Estimated by a model fitted to DFT

C [Fd-3m], I on C's site next to vanadium (V, which isn't a vacancy) on C's site; ML-estimated HSE06; pair binding energy for neutral defects (positive if bound) 3.28 eV
CaF2 [Fm-3m], Ta interstitial in charge state +1, fluorite-type; ML-HSE06; migration enthalpy 1.71 eV